Note: every value here is a machine-learned estimate of the named method's result; none was calculated or measured. Some random noise has been added.

The binding energy (positive if they attract) (between neutral defects) obtained with surrogate HSE06 for Mn on Si's site next to interstitial Al in diamond cubic Si (Fd-3m) is 2.6 eV.
Note that the surrogate HSE06 association energy for neutral pair from neutral constituents (positive = bound) for the ($\mathrm{Cu_{i}}$ + $\mathrm{Bi_{Se}}$) complex in ZnSe is about 1.9 eV.
For the work of separation of Ir(111) deposited over an amount of S equivalent to 0.86 ML on O-terminated PtCoO2(0001) (delafossite type) (remark: not checked against measurements), surrogate r²SCAN yields 0.2 J/m².
Question: For the Bi_Si substitutional defect where TiSe (relaxed from COD 1538229) meets Si(001) (remark: an idealized interface), what is the interface segregation energy (lowest-energy interface site minus semiconductor bulk site) in surrogate r²SCAN? Answer: -1.9 eV.
The surrogate HSE06 value of the E_bind (neutral defects, positive means attraction) for the complex formed by interstitial Cl and interstitial Ag (Cl_{i}–Ag_{i}) in rhombohedral perovskite AlLaO3 is 4.4 eV.
Checked the surrogate HSE06 complex binding energy (neutral defects, energy cost of separating the pair) for a tungsten–sulfur defect pair (W_Ge–S_i) in Ge and got 1.4 eV.
Surrogate r²SCAN dopant segregation energy (best interface site relative to the semiconductor interior, negative if the interface is preferred) for an extra Cr atom between lattice sites placed at the Cr3Ge-on-Ge(111) interface (remark: an idealized interface): -3.5 eV.
Going by surrogate HSE06, the pair binding energy (> 0 is attractive) for neutral defects for a C–O defect pair (C_i–O_Sb) in GaSb-I should be about 2.50 eV.
If surrogate r²SCAN is used for a film of Nb(110) on La2O3(0001) (A-type sesquioxide type) with N at a dose of 1.2e15 cm^-2 at the interface (remark: not checked against measurements), the resulting work of separation after relaxation is 1.3 J/m².
The short answer is that the surrogate r²SCAN+rVV10 relaxed work of separation (cost per unit area of detaching the film, with the impurity on the more favourable face) for the Al(111)/Ti-terminated TiB2(0001) (aluminium diboride type) interface with 5.4 atoms of B per square nanometre (remark: this method has passed no lab check, and failed one on pairs that react) is about 3.3 J/m².
Density functional theory with surrogate r²SCAN+rVV10 puts the relaxed separation work (lower of the values for leaving the impurity on the film or on the substrate) for the Ca(111)/C-terminated WC(0001) (tungsten carbide type) stack with B at a coverage of 1.57 ML between the layers (remark: this method has passed no lab check, and failed one on pairs that react) at about 1.93 J/m².
What does surrogate HSE06 give for the binding energy (positive if they attract) (between neutral defects) of As on N's site next to interstitial Al in BN (F-43m)? about 0.7 eV.
The entry for a vacancy of O next to Zn on Be's site in wurtzite BeO (P63mc) records the surrogate HSE06 binding energy (positive if they attract) (between neutral defects) as 0.8 eV.
The surrogate r²SCAN result for the solute segregation energy (energy with the dopant at its preferred interface site less that with it in the semiconductor) of Ru at an interstitial site at the Si(001) face beneath a layer of Tl (remark: an idealized interface) is about -1.03 eV.
System: H at an interstitial site at the interface between VSi2 (CrSi2 type) and SiGe(001) (remark: an idealized interface); functional: surrogate r²SCAN; interface segregation energy (lowest-energy interface site minus semiconductor bulk site): -1.6 eV.
Checked the surrogate HSE06 pair binding energy for neutral defects (positive if bound) for a defect pair of a rhenium substitutional and a scandium interstitial in C (Fd-3m) and got about 4.32 eV.
For the energy of segregation (dopant at the optimal interface site minus dopant in the semiconductor) of one C atom in place of a host Si atom sitting between the RuO2 film and the SiGe(001) surface (remark: an idealized interface), surrogate r²SCAN yields about -0.3 eV.
Checked the surrogate HSE06 pairing energy (positive if bound) for neutral pair from neutral constituents for the (Ca(Si)–Sr(Si)) defect complex in β-Si₃N₄ and got about 1.4 eV.
